Estimated by a model fitted to DFT

At the ML-predicted r²SCAN+rVV10 level, tetragonal Pa(101)/cubic CdS(110) (remark: this method failed a lab check: work of separation) shows a work of separation of 2.37 J/m². According to ML-predicted r²SCAN+rVV10, tetragonal Y2BiO2(001)/cubic VIr3(111) has a work of separation of 3.28 J/m².